Calculated results with some random noise added

According to approximate HSE06, the As_Si-Si_i pair in diamond cubic Si (remark: As_Si–Si_i(0) has rearranged away from the named sites) has a location of ε(+1/0) above the valence band edge of 0.27 eV.
According to approximate HSE06, an Al atom occupying a Si site next to an Al atom occupying a Si site in Si2N2O in Cmc21 has a +1/0 charge-state transition energy above the VBM of -0.1 eV.
At the approximate HSE06 level, Hf on Al's site next to interstitial H in θ-Al2O3 shows an energy of the 0/-1 transition above the valence band top of 6.4 eV.
According to approximate HSE06, Mg on the In sublattice next to Mg on the In sublattice in zinc-blende InP in F-43m (remark: the host may rearrange around Mg_In–Mg_In(0)) has a position of the 0/-2 level above the VBM of 0.33 eV.